Estimates, from a fitted model

Columns: ML-estimated dielectric constant; ML-estimated modulus of compression [GPa]; ML-estimated band gap energy [eV]
Sr4ErAl3O10: 11.7 106 6.15
AsBeLiO₄: 6.0 76 5.94
SrBrCl: 8.2 34.9 6.66
NaYSe₂: 12.3 40.9 3.23
HgB₂I₈: 6.2 9.9 2.55
Sm0.24Hf0.76O1.9: 19.6 177 5.12
Nb₂CdO₆: 25.4 151 3.71
Na₂LiBO₃ (#59): 8.5 58 5.51
Li₈Zr₄Se₃O₂₁: 15.5 113 4.26
Ba₂TmNbO₆: 36.9 149 3.79
NdReMoS₈: 11.8 31.7 1.33
Ca5Ta2Nb2O15: 34.0 136 4.01
GdTiSbO₆: 20.1 146 3.53
Ni₃(PS₄)₂: 7.9 28.0 1.72
Ba₅Nb₃Ta₀.₈V₀.₂O₁₅: 34.2 112 3.69
LiCa₆HoGe₄: 23.7 46.6 0.78
VCoO₄: 9.9 85 1.60
Pr₀.₀₆Ho₀.₉₄MnS₃: 19.3 77 1.33
Cd₂MgAl₂S₆: 8.8 48.7 3.61
Ba₄PrB₃O₁₀: 12.3 75 5.21
KP₂O₅: 5.5 28.0 7.05
CsNb₃(SiO₆)₂: 36.9 93 3.79
CaCo₀.₉₂Al₀.₀₄Ga₀.₁₂Si₁.₉₂O₆: 8.4 121 3.87
Ba₂Bi₀.₂₅In₀.₇₅NbMo₀.₀₂O₆.₀₆ (#225): 53 145 3.17